Estimates for ideal, clean interfaces

bcc W(110) covered by V2C(010)
functional: estimated r2SCAN+rVV10
work of separation: 5.21 J/m²

P-1 Mg2V2O7(001) on Fm-3m Na2S(111)
functional: estimated r2SCAN+rVV10
work of separation: 0.5 J/m²

Zn(0001) bonded to Nb2C(01−12) (anti-CdI2 type)
functional: estimated r2SCAN+rVV10
remark: this method has passed no lab check, and failed one on pairs that react
work of separation: 2.85 J/m²

MgI2(0001) covered by LuVO4(100)
functional: estimated r2SCAN+rVV10
work of separation: 0.26 J/m²

Gd3GaO6(110) covered by LuIr2(110)
functional: estimated r2SCAN+rVV10
remark: this method failed a lab check: work of separation
work of separation: 2.08 J/m²

Ta(111) covered by AlB2-type YSi2(11-20)
functional: estimated r2SCAN+rVV10
work of separation: 3.35 J/m²

Ti8C5(0001) covered by Pt2Si(101)
functional: estimated r2SCAN+rVV10
work of separation: 4.41 J/m²

SrCl2(111) covered by PdF4(110)
functional: estimated r2SCAN+rVV10
work of separation: 0.71 J/m²